{"compound": "C₁₁H₁₆O₂S₅", "space_group": "P2₁, no. 4", "system": "(20-1) surface", "method": "ML-r2SCAN", "surface energy γ [J/m²]": 0.0}
{"compound": "Y6C2O", "space_group": "Fm-3m", "system": "(311) surface", "method": "ML-LDA", "surface energy γ [J/m²]": 1.3}
{"compound": "Ti₆In₂N", "space_group": "P4/mmm, no. 123", "system": "(112) surface", "method": "ML-r2SCAN", "surface energy γ [J/m²]": 1.8}
{"compound": "ScOs2Th2", "space_group": "I4/mmm", "system": "(001) surface", "method": "ML-r2SCAN", "surface energy γ [J/m²]": 1.0}
{"compound": "Cu₅Co₄Si", "space_group": "Cmmm, no. 65", "system": "(131) surface", "method": "ML-r2SCAN", "surface energy γ [J/m²]": 1.8}
{"compound": "Hf₂TaN₄", "space_group": "Fd-3m, no. 227", "system": "(100) surface", "method": "ML-r2SCAN", "surface energy γ [J/m²]": 1.5}
{"compound": "LaZn₂Ga", "space_group": "Pnma, no. 62", "system": "(102) surface", "method": "ML-r2SCAN", "surface energy γ [J/m²]": 1.1}
{"compound": "K4CoCrO8", "space_group": "P21/m", "system": "(010) surface", "method": "ML-r2SCAN", "surface energy γ [J/m²]": 0.3}
{"compound": "SO3", "space_group": "P21/c", "system": "(011) surface", "method": "ML-r2SCAN+U+rVV10", "surface energy γ [J/m²]": 0.1}
{"compound": "ScRh₄Sn₂", "space_group": "R-3m, no. 166", "system": "(01-12) surface", "method": "ML-PBEsol", "surface energy γ [J/m²]": 1.7}
{"compound": "CuAuIn2Te4", "space_group": "I-42m", "system": "(101) surface", "method": "ML-r2SCAN+rVV10", "surface energy γ [J/m²]": 0.4}
{"compound": "BeNiPS₂", "space_group": "P-43m, no. 215", "system": "(110) surface", "method": "ML-r2SCAN+rVV10", "surface energy γ [J/m²]": 0.6}
{"compound": "Zr4HCo", "space_group": "P-4m2", "system": "(100) surface", "method": "ML-r2SCAN", "surface energy γ [J/m²]": 1.8}
{"compound": "S₄K₄Te", "space_group": "I4/m, no. 87", "system": "(110) surface", "method": "ML-r2SCAN", "surface energy γ [J/m²]": 0.2}
{"compound": "Y₂ZrGe₃", "space_group": "Cmcm, no. 63", "system": "(103) surface", "method": "ML-r2SCAN", "surface energy γ [J/m²]": 1.1}
{"compound": "ordered Sc₂Se₂.₅S₀.₅", "space_group": "C2/m, no. 12", "system": "(11-2) surface", "method": "ML-r2SCAN+rVV10", "surface energy γ [J/m²]": 0.6}
{"compound": "Sr₃La₂CrSi₃N₂", "space_group": "P2/m, no. 10", "system": "(001) surface", "method": "ML-r2SCAN", "surface energy γ [J/m²]": 0.7}
{"compound": "Ca₂MgScAlSiO₈", "space_group": "P2₁/m, no. 11", "system": "(10-2) surface", "method": "ML-r2SCAN", "surface energy γ [J/m²]": 1.3}
{"compound": "GaN (gallium nitride)", "space_group": "Fm-3m, no. 225", "system": "(311) surface", "method": "ML-r2SCAN", "surface energy γ [J/m²]": 1.2}
{"compound": "TiZn₈Sn₇Sb₁₆", "space_group": "I-4, no. 82", "system": "(100) surface", "method": "ML-r2SCAN", "surface energy γ [J/m²]": 0.6}
{"compound": "La₂SiAg₂GeS₆", "space_group": "P2₁/m, no. 11", "system": "(100) surface", "method": "ML-r2SCAN", "surface energy γ [J/m²]": 0.4}
{"compound": "LaY2AlC", "space_group": "P4/mmm", "system": "(101) surface", "method": "ML-r2SCAN", "surface energy γ [J/m²]": 1.2}
{"compound": "C₂ONSF", "space_group": "Pca2₁, no. 29", "system": "(301) surface", "method": "ML-r2SCAN+rVV10", "surface energy γ [J/m²]": 0.1}
{"compound": "TiPtZn₂", "space_group": "Cmcm, no. 63", "system": "(041) surface", "method": "ML-r2SCAN", "surface energy γ [J/m²]": 1.5}
{"compound": "CaMn2HfO6", "space_group": "R3", "system": "(01-15) surface", "method": "ML-r2SCAN+U", "surface energy γ [J/m²]": 1.2}
{"compound": "Ca₃Mg₃Zn₈", "space_group": "Immm, no. 71", "system": "(001) surface", "method": "ML-r2SCAN", "surface energy γ [J/m²]": 0.9}
{"compound": "YHfTaB6", "space_group": "P6mm", "system": "(11-21) surface", "method": "ML-r2SCAN", "surface energy γ [J/m²]": 2.7}
{"compound": "SiC₄", "space_group": "Pn-3m, no. 224", "system": "(111) surface", "method": "ML-r2SCAN", "surface energy γ [J/m²]": 0.3}
{"compound": "LiAgZnPaS₄", "space_group": "I-4, no. 82", "system": "(100) surface", "method": "ML-r2SCAN+rVV10", "surface energy γ [J/m²]": 0.7}
{"compound": "InGaAs2", "space_group": "Pna21", "system": "(210) surface", "method": "ML-r2SCAN", "surface energy γ [J/m²]": 0.6}
{"compound": "Ag₂BeSiTe₄", "space_group": "I-42m, no. 121", "system": "(100) surface", "method": "ML-r2SCAN", "surface energy γ [J/m²]": 0.3}
{"compound": "Sc₂IrAl", "space_group": "Fm-3m, no. 225", "system": "(111) surface", "method": "ML-r2SCAN", "surface energy γ [J/m²]": 1.5}